Estimates from a network trained on simulations for materials that may not exist (not simulated directly):

| formula | symmetry | method | low-frequency dielectric constant |
|---|---|---|---|
| Ag2CoIrF7 | Ima2 | ML-r2SCAN+U and HSE06 | 7 |